{"formula": "amorphous aluminum hafnium oxynitride (Al0.59Hf0.41O0.65N0.704)", "xc": "ML-r2SCAN with HSE06's shift", "remark": "a learned potential made the glass; this method failed a lab check", "predicted Tauc gap [eV]": 3.74}
{"formula": "Gd2Mg2AlInTe8", "sg": "Cm", "case": "Mg on Al's site", "xc": "ML-r2SCAN+rVV10 with HSE06 band edges", "remark": "further charges may be stable", "charge-state transition level (0/-) referenced to the VBM [eV]": 0.09}
{"formula": "hexagonal Y2NiAs2", "sg": "P6_3/mmc, #194", "xc": "ML-r²SCAN", "resistivity ρ at 300 K [μΩ cm]": 55}
{"formula": "layered perovskite Na2La2Ti3O10", "xc": "ML-r²SCAN", "bulk modulus [GPa]": 130}
{"formula": "tetragonal ScCr2Si2", "sg": "I4/mmm, #139", "xc": "ML-r²SCAN", "remark": "without LO-TO splitting", "highest optical phonon frequency at Γ [1/cm]": 426}
{"formula": "tetragonal Zn2Be11S12", "sg": "I-4m2, #119", "case": "(1110) slab", "xc": "ML-r2SCAN+rVV10", "surface energy [J/m2]": 0.85}
{"formula": "Mn8OAs7", "sg": "Fm-3m", "case": "neutral As vacancy, As-rich", "xc": "ML-r²SCAN", "defect formation energy [eV]": 1.42}
{"formula": "orthorhombic Sr2YCu2NbO8", "sg": "Cmc2_1, #36", "xc": "ML-r²SCAN", "shear modulus of elasticity [GPa]": 70}
{"formula": "CaAgSe2", "sg": "P4/mmm", "xc": "ML-r2SCAN+D4", "bulk modulus [GPa]": 60}
{"formula": "a-Nb0.48La0.26Pb0.26Ox", "xc": "ML-r²SCAN", "remark": "a learned potential made the glass", "εs": 23.1}
{"formula": "tetragonal Na2MgSiS4", "sg": "P-42m, #111", "xc": "ML-HSE", "predicted band gap Eg [eV]": 3.84}
{"formula": "Sc4Mo2S9O3", "sg": "P21/m", "xc": "ML-r²SCAN", "static εr": 17.3}
{"formula": "monoclinic BaFe4Hf2O11", "sg": "C2/c, #15", "xc": "ML-HSE", "predicted band gap Eg [eV]": 3.58}
{"formula": "tetragonal NaAcTiO4", "sg": "P4/nmm, #129", "xc": "ML-r²SCAN", "remark": "without LO-TO splitting", "highest optical phonon frequency at Γ [1/cm]": 832}
{"formula": "a-Si0.76Mg0.24Ox", "xc": "ML-r²SCAN", "remark": "a learned potential made the glass", "ΔEf [eV atom⁻¹]": -2.91}
{"formula": "orthorhombic SiC6N4H8Cl6", "sg": "Cmmm, #65", "xc": "ML-r2SCAN+rVV10", "CBM effective mass [mₑ]": 3.0}